Approximate values: calculated results with some random noise added.

Property: migration barrier in all three dimensions; system: vacancy-assisted diffusion of substitutional W on Pt sites in cubic Pt (No. 225, fcc); approximate r2SCAN value: about 3.43 eV.
Question: For migration of the Li interstitial in orthorhombic Hf1 O2 (No. 29, polar orthorhombic, q = +1), what is the energy barrier for migration along [0 0 1] in approximate HSE06? Answer: about 1.24 eV.
In this work, the migration barrier in all three dimensions for migration of the N interstitial in cubic Cd1 Te1 (No. 216, zinc-blende, q = +1, unpaired electrons: 2) at the approximate r2SCAN level is about 1.3 eV.
The entry for W migration by the vacancy mechanism in TaN (P-6m2, WC-type, on Ta's site, paired with a vacancy of Ta) records the approximate r2SCAN energy barrier for migration along [0 0 1] as about 4.6 eV.
Entry for migration of the Ag interstitial in orthorhombic Hf1 O2 (No. 29, polar orthorhombic, q = 0, unpaired electrons: 1): approximate HSE06 energy barrier for migration along [0 0 1] = 1.14 eV.
Applied to migration of the Mg interstitial in monoclinic O2 Zr1 (No. 14, monoclinic, q = +2), approximate HSE06 gives the migration barrier in all three dimensions as about 2.7 eV.
